Machine-learning estimates, not calculations

Hf(0001) on AlF3(01−12) (rhombohedral trifluoride structure)
functional: ML-r²SCAN+rVV10
remark: this method failed a lab check: a work of adhesion's change between two substrates
reversible work per unit area to separate the interface into two free surfaces: 1.1 J/m²

film of Im-3m V(111) on I4/mmm PbF4(001)
functional: ML-r²SCAN+rVV10
remark: this method failed a lab check: work of separation
work per unit area to separate the interface into two free surfaces: 6.9 J/m²

film of P6_3/mmc Ta2GaC(0001) on Fm-3m ZrO2(111)
functional: ML-r²SCAN+rVV10
remark: this method failed a lab check: work of separation
work per unit area to separate the interface into two free surfaces: 2.1 J/m²

Pnnm RuSb2(110) on F-43m NbRuSb(100)
functional: ML-r²SCAN+rVV10
work per unit area to separate the interface into two free surfaces: 1.8 J/m²